Surrogate-model predictions

{"formula": "m-HfO2", "case": "vacant Hf site directly beside Re occupying one Hf site", "xc": "ML-HSE06", "fixed-charge binding energy (q = -3) [eV]": 1.3}